A fitted model's guesses for real and hypothetical materials (not calculations)

With ML-r2SCAN, we obtain for the (110) surface of PdTiSb (I4/mmm) a work function φ of 4.4 eV. Calculations on RuSb2(110) [Pnnm] on a LaGaO3(100) [Pnma] substrate with ML-r²SCAN+rVV10 with HSE06 band edges yield a ΔEv (RuSb2 relative to LaGaO3) of 3.0 eV. With ML-r²SCAN with HSE06 band edges, we obtain for vanadium replacing Zr in zirconium phosphate tungstate (Pbcn) (remark: further charges may be stable) an acceptor ionization energy (0/−) of 3.3 eV. With ML-r2SCAN, we obtain for the (10-1) surface of barium magnesium tin nitride Ba2MgSn2N2 (P21/m) a work function φ of 2.8 eV. Calculations on Bi5La3O8I8 (P4mm) with ML-HSE06 yield a low-frequency dielectric constant of 33. With ML-r²SCAN+U, with HSE06's ε∞, we obtain for Fe2MnGeO7 (P2) a low-frequency dielectric constant of 18. Calculations on amorphous Ga12Ge6Te60S22 with an ML model of a learned potential yield a mass per unit volume of 5.0 g/cc. Calculations on the (20-21) surface of calcium manganese arsenide CaMn2As2 (P-3m1) with ML-r2SCAN yield a surface energy γ of 0.8 J/m^2. Calculations on Rb2GaF5·Cl2O (Cmcm) with ML-r2SCAN (remark: without LO-TO splitting) yield a maximum zone-center phonon frequency (no LO-TO splitting) of 1121 cm^-1. Calculations on the ruthenium zirconium silicide Ru2ZrSi (Fm-3m) with ML-r2SCAN yield an ion-clamped dielectric constant of 27. Calculations on C13H23BN2 (P21) with ML-r2SCAN yield an ion-clamped dielectric constant of 2.5. With ML-r2SCAN, we obtain for a dilute Te solute in Nb (Im-3m) a solution energy relative to the elemental solute of -0.6 eV. With ML-r2SCAN, we obtain for Sn8ZrGeTe20 (Cmm2) (temperature: 300) an average LTC at room temperature excluding isotope scattering, from r2SCAN Boltzmann transport calculations of 0.8 W/(m·K). With ML-r2SCAN, we obtain for Ti5Sc3ZrLiO5 (P63/mmc) an electrical resistivity at 300 K of 86 micro-ohm cm. With ML-r²SCAN+rVV10, we obtain for amorphous Ge51S33Se16 (remark: a learned potential made the glass) a Young's modulus of elasticity of 34 GPa. Calculations on Cs2Ag2TiTe4 (P42/mcm) with ML-r²SCAN+rVV10 yield a bulk modulus K of 23 GPa. With ML-r²SCAN with HSE06 band edges, we obtain for Pu on Au's site in Au2(Se2O5)(SeO3)2 (C2/c) (remark: further charges may be stable) a (+/0) CTL above the VBM of 1.9 eV. Calculations on bilayer FeF3 with ML-r²SCAN+rVV10 (remark: this method failed a lab check) yield an energy per unit area required to separate the layers of 0.35 J/m^2. Calculations on the Si0.65625Ge0.21875Sn0.125–Ge heterointerface on AlAs(110) with ML-HSE06 + SOC (remark: this method failed a lab check) yield a ΔEv (Si0.65625Ge0.21875Sn0.125 relative to Ge) of -0.3 eV. With ML-r²SCAN+rVV10, we obtain for amorphous 35.1La2O3–48.6HfO2–16.2SiO2 (mol%) (remark: a learned potential made the glass) a formation energy of -3.7 eV atom⁻¹. Calculations on amorphous Nb78La12Hf10 oxide with ML-r²SCAN+rVV10 (remark: a learned potential made the glass) yield a Young's modulus of elasticity of 74 GPa. With ML-r2SCAN, we obtain for the silver magnesium indium sulfide AgMg2InS4 (Pmn21) a formation energy per atom of -1.1 eV atom⁻¹. With an ML model of a dielectric-dependent hybrid + SOC, we obtain for the Ag0.5K0.5TaO3–YScO3 heterointerface on PbGeO3(001) (remark: this method failed a lab check) a ΔEv (K0.5Ag0.5TaO3 relative to YScO3) of 0.3 eV. With ML-r2SCAN, we obtain for dilute-limit Al incorporation in body-centered cubic elemental ruthenium a solution energy relative to the elemental solute of -1.1 eV. Calculations on Co61Fe13Ti13Nb13 glass with ML-r2SCAN (remark: a learned potential made the glass) yield a formation energy of 0.0 eV atom⁻¹. Calculations on intermetallic V12Rh3Ga(111) (Pmmm) with ML-r2SCAN yield a surface energy γ of 2.9 J/m^2. With ML-r²SCAN+rVV10, we obtain for the rubidium gallium oxide Rb5GaO4 (P31) a bulk modulus K of 34 GPa. Calculations on ZnAl3In2 (C2/m) with ML-r²SCAN+rVV10 yield a predicted Eg of 0.0 eV. Calculations on monolayer ZrNCl on Cu(111) with ML-r²SCAN+rVV10 with HSE06 band edges (remark: this method failed a lab check) yield an electron Schottky barrier of 0.2 eV. Calculations on ordered Hg0.25Cd0.25Zn0.5Te (I-42m) with ML-HSEsol yield an ion-clamped dielectric constant of 8. With ML-DD-RSH-CAM, we obtain for a Sr antisite on the Ca site in calcium strontium tungsten oxide Ca2SrWO6 (P21/c) (remark: further charges may be stable) an acceptor ionization energy (0/−) of 5.6 eV. With ML-r²SCAN on a learned potential's paths, we obtain for Al migration by the vacancy mechanism in Ti4Al3Si2C (P-1) (path: the easiest) a migration energy barrier of 0.7 eV.